# Approximate values from a learned model

Na2Ni3V2O10H2 (space group C2/m, #12)
functional: ML-r2SCAN+U
elastic constant C13: 59 GPa

La-Mg-Ir-Zn compound LaMg2IrZn (space group P4/mmm, #123)
functional: ML-r2SCAN
elastic constant C13: 28 GPa

Re-Sn compound Re4Sn7 (space group Cm, #8)
functional: ML-r2SCAN
elastic constant C13: 75 GPa

SrLi4Fe4Co2As6 (space group P4mm)
functional: ML-r2SCAN
elastic constant C13: 35 GPa

Ba-La-Mg-Ir compound BaLaMg4Ir2 (space group Amm2, #38)
functional: ML-r2SCAN
elastic constant C13: 33 GPa

Sr-In-Al compound Sr8InAl2 (space group C2/m, #12)
functional: ML-r2SCAN
elastic constant C13: 11 GPa

La-Rh-Ni compound LaRhNi6 (space group P4/mmm, #123)
functional: ML-r2SCAN
elastic constant C13: 112 GPa

Ga3Ag10Sn4Ir2 (space group I4/mmm)
functional: ML-r2SCAN
elastic constant C13: 70 GPa

TiNiPd (space group P4/nmm)
functional: ML-r2SCAN
elastic constant C13: 138 GPa

Ti-Al-Ag compound Ti8AlAg3 (space group P4/mmm, #123)
functional: ML-r2SCAN
elastic constant C13: 110 GPa

magnesium tantalum oxide MgTaO (space group Cm, #8)
functional: ML-r2SCAN
elastic constant C13: 89 GPa

magnesium indium tin arsenide Mg4In2SnAs (space group P3, #143)
functional: ML-r2SCAN
elastic constant C13: 32 GPa